Surrogate-model predictions

Calculations on ZrCoBi(110) grown on HfS3(001) with ML-predicted r2SCAN+rVV10 yield a work of separation of 1.26 J/m².

Calculations on HfTe3(001) grown on NiB(111) with ML-predicted r2SCAN+rVV10 yield a work of separation of 0.75 J/m².

Calculations on hexagonal C(0001) grown on trigonal GeO2(10-10) with ML-predicted r2SCAN+rVV10 (remark: this method failed a lab check: work of separation) yield a work of separation of 0.3 J/m².

Calculations on PdCoO2(0001) grown on NdTe(100) with ML-predicted r2SCAN+rVV10 yield a work of separation of 3.66 J/m².

Calculations on LiI(110) grown on MgTe2(110) with ML-predicted r2SCAN+rVV10 yield a work of separation of 0.41 J/m².

With ML-predicted r2SCAN+rVV10, we obtain for P6/mmm HfB2(11-20) on C2/c Cu6Sn5(001) a work of separation of 3.39 J/m².

Calculations on NbGe2(0001) grown on FeSe2(101) with ML-predicted r2SCAN+rVV10 (remark: this method failed a lab check: work of separation) yield a work of separation of 1.58 J/m².

Calculations on ScGe2(010) grown on LiBr(110) with ML-predicted r2SCAN+rVV10 (remark: this method failed a lab check: work of separation) yield a work of separation of 0.63 J/m².

With ML-predicted r2SCAN+rVV10, we obtain for TmAu(110) grown on Co2FeAl(111) a work of separation of 3.47 J/m².

Calculations on CoGe2(110) grown on TlAsS2(001) with ML-predicted r2SCAN+rVV10 (remark: this method failed a lab check: work of separation) yield a work of separation of 1.36 J/m².

Calculations on ZrSiO4(110) grown on ZnCO3(10-14) with ML-predicted r2SCAN+rVV10 yield a work of separation of 0.37 J/m².

With ML-predicted r2SCAN+rVV10, we obtain for Ag2F(10-10) grown on TiO2(101) (P4_2/mnm) (remark: this method failed a lab check: work of separation) a work of separation of 1.23 J/m².

Calculations on V(111) grown on NbIr3(111) with ML-predicted r2SCAN+rVV10 yield a work of separation of 5.2 J/m².

Calculations on CoSn(0001) grown on NbSe2(0001) with ML-predicted r2SCAN+rVV10 yield a work of separation of 1.57 J/m².

With ML-predicted r2SCAN+rVV10, we obtain for P-62m TaN(10-10) on P6/mmm AlB2(0001) a work of separation of 4.39 J/m².

Calculations on P42/mnm MoO2(100) on R-3m B13C2(0001) with ML-predicted r2SCAN+rVV10 yield a work of separation of 3.99 J/m².

Calculations on CsGeI3(11-20) grown on SiO2(100) (P4_12_12) with ML-predicted r2SCAN+rVV10 yield a work of separation of 1.36 J/m².

Calculations on NbRh3(110) grown on YSi(111) with ML-predicted r2SCAN+rVV10 yield a work of separation of 3.93 J/m².

With ML-predicted r2SCAN+rVV10, we obtain for Ti3O(0001) grown on HoRh(100) a work of separation of 4.61 J/m².

With ML-predicted r2SCAN+rVV10, we obtain for Fe(110) grown on BeSe(110) (remark: this method failed a lab check: work of separation) a work of separation of 1.49 J/m².

With ML-predicted r2SCAN+rVV10, we obtain for CuTe(001) grown on ThOS(001) (remark: this method failed a lab check: work of separation) a work of separation of 0.36 J/m².

Calculations on I4/mcm Ta5Si3(211) on Fm-3m BaTe(100) with ML-predicted r2SCAN+rVV10 (remark: this method failed a lab check: work of separation) yield a work of separation of 0.91 J/m².

With ML-predicted r2SCAN+rVV10, we obtain for Fd-3m ScNi2(111) on C2/c Nb2O5(100) (remark: this method failed a lab check: work of separation) a work of separation of 2.35 J/m².

Calculations on Ir(001) on top of W-terminated W2B(001) (CuAl2 structure) with ML-predicted r2SCAN+rVV10 (remark: this method has passed no lab check, and failed one on pairs that react) yield a work of separation of 7.08 J/m².

Calculations on WC(11-20) grown on LaYO3(110) with ML-predicted r2SCAN+rVV10 (remark: this method failed a lab check: work of separation) yield a work of separation of 1.92 J/m².

Calculations on HfRu(111) grown on TaN(10-10) (P-62m) with ML-predicted r2SCAN+rVV10 yield a work of separation of 4.34 J/m².

With ML-predicted r2SCAN+rVV10, we obtain for FePt(001) grown on SrNbO3(010) a work of separation of 3.1 J/m².

Calculations on Mg(0001) grown on MgPSe3(0001) with ML-predicted r2SCAN+rVV10 (remark: this method failed a lab check: work of separation) yield a work of separation of 0.28 J/m².

With ML-predicted r2SCAN+rVV10, we obtain for cubic La(100) grown on HfO2(010) (Pbca) (remark: this method failed a lab check: work of separation) a work of separation of 2.56 J/m².

Calculations on Ar(111) grown on Cs2PbCl6(111) with ML-predicted r2SCAN+rVV10 yield a work of separation of 0.09 J/m².

Calculations on TaB2(0001) grown on YIr2(111) with ML-predicted r2SCAN+rVV10 yield a work of separation of 4.78 J/m².

With ML-predicted r2SCAN+rVV10, we obtain for Au(100) grown on ThCl4(001) (remark: this method failed a lab check: work of separation) a work of separation of 0.36 J/m².